Surrogate-model predictions

Li(110) on SiO₂(101) (α-cristobalite type) was studied in ML-predicted r2SCAN+rVV10 (remark: this method failed a lab check: a work of adhesion's change between two substrates), where its work of separation equals 0.42 J/m2.
a ZrGe₂(021) (Cmcm)/BAs(110) (F-43m) stack was studied in ML-predicted r2SCAN+rVV10 (remark: this method failed a lab check: work of separation), where its work of separation equals 1.36 J/m2.
a V(110) (Im-3m)/ZrTe₂(0001) (P-3m1) stack was studied in ML-predicted r2SCAN+rVV10, where its work of separation equals 1.75 J/m2.
Within ML-predicted r2SCAN+rVV10, a V₃Sb(111) (Pm-3n)/HfRu(111) (Pm-3m) stack is found to have a work of separation of 4.61 J/m2.
a Cu₂SnTe₃(010) (Imm2)/Rb₂PtS₂(001) (Immm) stack was studied in ML-predicted r2SCAN+rVV10 (remark: this method failed a lab check: work of separation), where its work of separation equals 0.39 J/m2.
Within ML-predicted r2SCAN+rVV10, a ScS(100) (Fm-3m)/TiGe₂(001) (Fddd) stack is found to have a work of separation of 1.47 J/m2.
P2/c Lu2WO6(100) on P21/m HfSe3(001) was studied in ML-predicted r2SCAN+rVV10, where its work of separation equals 0.37 J/m2.
Within ML-predicted r2SCAN+rVV10, a TiSi(210) (Pnma)/LaBO₃(101) (Pnma) stack (remark: this method failed a lab check: work of separation) is found to have a work of separation of 1.09 J/m2.
a Hf(10-10) (P6₃/mmc)/NbGa₃(001) (I4/mmm) stack was studied in ML-predicted r2SCAN+rVV10, where its work of separation equals 3.85 J/m2.
a TiNb₃O₆(10-11) (R-3)/SmSI(0001) (R-3m) stack was studied in ML-predicted r2SCAN+rVV10, where its work of separation equals 0.37 J/m2.
Within ML-predicted r2SCAN+rVV10, Mg(0001) on ZrO₂(101) (tetragonal zirconia type) (remark: this method failed a lab check: a work of adhesion's change between two substrates) is found to have a work of separation of 0.75 J/m2.
Within ML-predicted r2SCAN+rVV10, Fm-3m Pt(100) on I4/mmm Y2BiO2(101) is found to have a work of separation of 2.57 J/m2.
a FeNi₃(100) (Pm-3m)/CaMg₂N₂(0001) (P-3m1) stack was studied in ML-predicted r2SCAN+rVV10 (remark: this method failed a lab check: work of separation), where its work of separation equals 1.35 J/m2.
Within ML-predicted r2SCAN+rVV10, P63/mcm Sc5Ge3(10-11) on P63/mcm Zr5Si3(10-11) is found to have a work of separation of 3.16 J/m2.
Rh(111) on B-ended CuAl2-structured Ta₂B(001) was studied in ML-predicted r2SCAN+rVV10 (remark: this method has passed no lab check, and failed one on pairs that react), where its work of separation equals 5.31 J/m2.
Within ML-predicted r2SCAN+rVV10, a Sb₂Te(0001) (P-3m1)/LaCu₂(10-11) (P6/mmm) stack is found to have a work of separation of 1.76 J/m2.
a Pd₄Se(001) (P-42₁c)/AlGaN₂(100) (Pmc2₁) [wurtzite (11-20)] stack was studied in ML-predicted r2SCAN+rVV10 (remark: this method failed a lab check: work of separation), where its work of separation equals 2.61 J/m2.
Cmcm CaTi2O4(021) on Pm-3m AuZn(110) was studied in ML-predicted r2SCAN+rVV10, where its work of separation equals 2.53 J/m2.
a Na(110) (Im-3m)/YPt₃(110) (Pm-3m) stack was studied in ML-predicted r2SCAN+rVV10, where its work of separation equals 2.23 J/m2.
Within ML-predicted r2SCAN+rVV10, C2/m Hf2Te(001) on P63/mmc NbSe2(0001) is found to have a work of separation of 1.05 J/m2.
a Tb₂O₂Te(101) (I4/mmm)/Bi₂Te₃(0001) (R-3m) stack was studied in ML-predicted r2SCAN+rVV10, where its work of separation equals 0.41 J/m2.
a NbB₂(11-20) (P6/mmm)/BaH₂(001) (Pnma) stack was studied in ML-predicted r2SCAN+rVV10 (remark: this method failed a lab check: work of separation), where its work of separation equals 1.33 J/m2.
Within ML-predicted r2SCAN+rVV10, Ir(001) on Ta2Si(112) (CuAl2 structure) (remark: this method has passed no lab check, and failed one on pairs that react) is found to have a work of separation of 5.62 J/m2.
Within ML-predicted r2SCAN+rVV10, a Hf₃Si₂(110) (P4/mbm)/TaTe₂(20-1) (C2/m) stack is found to have a work of separation of 2.43 J/m2.